Estimates for ideal, clean interfaces

Crystal & Functional & Remark & Work of separation [J/m²] \\
\hline
CaPtF6 (01-12) grown on CuAlS2 (101) & ML-r2SCAN+rVV10 & - & 0.86 \\
Ir2P (110) grown on BiNbO4 (010) & ML-r2SCAN+rVV10 & this method failed a lab check: work of separation & 0.74 \\
Ti3Al (0001) grown on Mo2N (001) & ML-r2SCAN+rVV10 & - & 4.1 \\
CuAu(101) on Si-ended Ti3SiC2(0001) (312 MAX structure) & ML-r2SCAN+rVV10 & this method has passed no lab check, and failed one on pairs that react & 2.54 \\
Ag5SbS4 (010) grown on KH (110) & ML-r2SCAN+rVV10 & - & 0.65 \\
V2AlC (0001) grown on Y2C (10-14) & ML-r2SCAN+rVV10 & - & 2.95 \\
P-62m Pd2Ge(10-10) on F-43m ErAuSn(110) & ML-r2SCAN+rVV10 & this method failed a lab check: work of separation & 2.69 \\
Mo5Ge3 (101) grown on rhombohedral Ga2O3 (01-12) & ML-r2SCAN+rVV10 & this method failed a lab check: work of separation & 2.06 \\
PrPt2 (100) grown on KI (100) & ML-r2SCAN+rVV10 & this method failed a lab check: work of separation & 0.59 \\
Fd-3m ZrW2(110) on Pm-3m CoGa(110) & ML-r2SCAN+rVV10 & - & 4.13 \\
Sn(100) on ZnGa2O4(001) (spinel structure) & ML-r2SCAN+rVV10 & this method failed a lab check: a work of adhesion's change between two substrates & 0.76 \\
PmPo (100) grown on IrO2 (100) & ML-r2SCAN+rVV10 & - & 3.03 \\
NbAs2 (001) grown on RuSi (110) & ML-r2SCAN+rVV10 & this method failed a lab check: work of separation & 3.07 \\
Na (110) grown on SrN6 (001) & ML-r2SCAN+rVV10 & this method failed a lab check: work of separation & 0.44 \\
Cr3C2 (001) grown on YPt2 (100) & ML-r2SCAN+rVV10 & - & 3.67 \\
Na2Te (111) grown on SrCaSn (001) & ML-r2SCAN+rVV10 & - & 0.73 \\
AlP (110) grown on InSb (100) & ML-r2SCAN+rVV10 & - & 0.71 \\
rhombohedral LaAlO3 (11-20) grown on CsAuCl3 (112) & ML-r2SCAN+rVV10 & - & 0.75 \\
LaPb3 (110) grown on CoAl (110) & ML-r2SCAN+rVV10 & - & 2.02 \\
P4/mcc TaTe4(100) on I-42d AgInS2(110) & ML-r2SCAN+rVV10 & this method failed a lab check: work of separation & 0.39 \\
Cmcm Nb2B3(010) on P6422 TaSi2(10-10) & ML-r2SCAN+rVV10 & - & 3.97 \\
Ni5Ge3 (100) grown on Na2S (110) & ML-r2SCAN+rVV10 & this method failed a lab check: work of separation & 1.16 \\
Pd (111) grown on Ta5Si3 (110) & ML-r2SCAN+rVV10 & - & 4.9 \\
Si (110) grown on RbAgO (110) & ML-r2SCAN+rVV10 & - & 0.81 \\
ZrRu (111) grown on LaCd (110) & ML-r2SCAN+rVV10 & - & 3.3 \\
AlGaAs2 (100) [zincblende (110)] grown on Na2HgO2 (001) & ML-r2SCAN+rVV10 & - & 0.27 \\
Cu (111) grown on CsH (100) & ML-r2SCAN+rVV10 & this method failed a lab check: work of separation & 0.91 \\
Au (111) grown on FePt (001) & ML-r2SCAN+rVV10 & - & 3.73 \\
SrS (100) grown on CdZnTe2 (100) [zincblende (110)] & ML-r2SCAN+rVV10 & - & 0.49 \\
Pd3Sn (100) grown on KN3 (112) & ML-r2SCAN+rVV10 & this method failed a lab check: work of separation & 0.72 \\
Hf5Si3 (10-10) grown on NdAlO3 (11-20) & ML-r2SCAN+rVV10 & this method failed a lab check: work of separation & 2.83 \\
P63/mcm Hf5Al3N(0001) on Fm-3m Ag(111) & ML-r2SCAN+rVV10 & - & 2.66 \\